A fitted model's guesses for possibly hypothetical materials.

At the ML-r2SCAN+rVV10 level, the MgF₂(110) [P4₂/mnm]/TiB₂(101̄1) [P6/mmm] interface (remark: this method failed a lab check) shows a work of separation of 0.77 J/m².

According to ML-r2SCAN+rVV10, Fm-3m ErAs(100) on P63/mmc InSe(0001) (remark: this method failed a lab check) has a work of separation of 0.36 J/m².

According to ML-r2SCAN+rVV10, the MoS₂(0001) [R3m]/RuO₂(110) [P4₂/mnm] interface (remark: this method failed a lab check) has a work of separation of 0.41 J/m².

According to ML-r2SCAN+rVV10, the Nb(100) [Im3̄m]/BN(0001) [P6₃/mmc] interface (remark: this method failed a lab check) has a work of separation of 0.63 J/m².